# Approximate values from a learned model

ML-r²SCAN with hybrid band edges predicts that the Sm0.9Ta0.1O1.6/GaN interface (remark: a learned potential made the glass; this method failed a lab check; 4f levels left out) has a conduction-edge offset (Sm0.9Ta0.1O1.6 relative to GaN) of 1.40 eV.
ML-HSE06 with spin-orbit coupling where it matters, over all directions gives VCsOCl4 (C2) an effective mass of electrons of 5.1 mₑ.
ML-r²SCAN+rVV10 with HSE06 band edges gives a Cmcm BaPd(010)/I-42d SiO2(001) stack (remark: this method failed a lab check) an n-SBH of 2.09 eV.
ML-HSEsol predicts that W2BaS6 (Pmmm) has a formation energy of -0.97 eV per atom.
ML-r²SCAN+rVV10 predicts that P-3m1 Zr5Te6(11-20) on Pca21 HfO2(110) (remark: this method failed a lab check) has a separation work of 1.55 J/m^2.
ML-r²SCAN+rVV10 with HSE06 band edges predicts that PtTe2/ZrSe2 monolayer (remark: this method failed a lab check) has an n-SBH of 0.23 eV.
ML-r2SCAN predicts that Sc8As3Te4 (C2/m) has a plasma frequency of 2.28 eV.
ML-r2SCAN predicts that V(Ce)⁰ in Cu2CeBa2S5 (C2/m) (Ce-rich regime) has a formation energy E_f of 8.11 eV.